- ZnCu2GeTe2Se2 in C2, No. 5: ML-DFT-HSE06 predicted band gap 0.7 eV
- Hf2LiN3 in Immm, No. 71: ML-DFT-HSE06 predicted band gap 1.6 eV
- AlAuSi2P4 in I-4, No. 82: ML-HSE06+D3 predicted band gap 1.5 eV
- Y2TeS2 in Immm, No. 71: ML-DFT-HSE06 predicted band gap 2.5 eV
- Al3Ti6Na3GeO20 in Cm, No. 8: ML-DFT-HSE06 predicted band gap 4.4 eV
- MnSbS in Pca21, No. 29: ML-DFT-HSE06 predicted band gap 0.0 eV
- Na4Ga6Hg5Te2Ir12 in P1, No. 1: ML-DD-r2SCANH with spin-orbit coupling predicted band gap 0.5 eV
- Ti3O4F in Immm, No. 71: ML-DFT-HSE06 predicted band gap 0.8 eV
- Ag2MnSnTeSe3 in Cm: ML-DFT-HSE06 predicted band gap 0.9 eV
- RhZr3SmS3 in Immm, No. 71: ML-DFT-HSE06 (remark: 4f levels left out) predicted band gap 0.0 eV
- K5FeW6O22 in C2: ML-DFT-HSE06 predicted band gap 4.1 eV
- Ga3LuO6 in R3, No. 146: ML-DFT-HSE06 predicted band gap 4.8 eV
- CrY4Sm2O12 in R-3c, No. 167: ML-DFT-HSE06 (remark: 4f levels left out) predicted band gap 1.8 eV
- RbSbS6 in P21/c, No. 14: ML-DFT-HSE06 predicted band gap 2.6 eV
- Pb7Ge9O24 in R3, No. 146: ML-DFT-HSE06 predicted band gap 3.8 eV
- ThTb2SiOBr4 in F-43m, No. 216: ML-DFT-HSE06 (remark: 4f levels left out) predicted band gap 0.9 eV
- C9H11ClFNPd in P-1, No. 2: ML-DFT-HSE06 predicted band gap 4.0 eV
- CsSnO in P-3m1: ML-DFT-HSE06 predicted band gap 0.2 eV
- ZrBaLi2F8 in I-4, No. 82: ML-DFT-HSE06 predicted band gap 8.6 eV
- Al2HgTe3Se in P1, No. 1: ML-DFT-HSE06 predicted band gap 2.0 eV
- Sn2AlCuP4 in Pc, No. 7: ML-DFT-HSE06 predicted band gap 1.3 eV
- BeMg2Te3 in Cmc21, No. 36: ML-evGW0 predicted band gap 4.2 eV
- YLa3Ni3Te8 in R-3m, No. 166: ML-DFT-HSE06 predicted band gap 0.0 eV
- Pt3Se4 in R-3m, No. 166: ML-DFT-HSE06 predicted band gap 0.0 eV